{"formula": "orthorhombic Ta2CoMn2O8", "sg": "Pbam", "xc": "ML-r2SCAN+U and HSE06", "high-frequency dielectric constant": 4.4}
{"formula": "(1 1 0)-oriented monoclinic Mg9Rh3Sc surface", "sg": "C2/m", "xc": "ML-RPBE", "E_ads(Cl) from RPBE [eV]": -2.1}
{"formula": "amorphous Mg57As25Ta12Y6 oxide", "xc": "ML-HSE06", "remark": "a learned potential made the glass", "predicted E_g including tail states [eV]": 4.8}
{"formula": "monoclinic OsAlCa2O6", "sg": "P21/c", "xc": "ML-r²SCAN", "high-frequency dielectric constant": 5.5}
{"formula": "P-4m2 InGaSb2(100) [zincblende (110)] on Pmc21 AlGaN2(010) [wurtzite (10-10)]", "xc": "ML-r2SCAN+rVV10", "remark": "this method failed a lab check", "work of separation [J/m²]": 1.1}
{"formula": "amorphous Si25Te58S17", "xc": "ML-r2SCAN+D3", "remark": "a learned potential made the glass", "predicted band gap E_g excluding band-tail states [eV]": 1.4}
{"formula": "Ge33Sb23Se19S25 glass", "xc": "ML-r2SCAN+rVV10", "remark": "a learned potential made the glass", "formation energy relative to the pure elements [eV/atom]": -0.1}
{"formula": "amorphous Si0.6Lu0.4O1.8 on GaN", "xc": "ML-r2SCAN with hybrid band edges", "remark": "a learned potential made the glass; this method failed a lab check", "barrier height for electrons going from GaN to Si0.6Lu0.4O1.8 [eV]": 3.0}